Learned estimates of DFT results for possibly hypothetical materials (not simulated directly).

[ML-r²SCAN+rVV10] orthorhombic antimonic oxide (P2_12_12_1, no. 19): shear modulus = 63 GPa
[ML-r²SCAN] cubic Sr2Fe4Ni3Ge4 (P2_13, no. 198): shear modulus = 43.9 GPa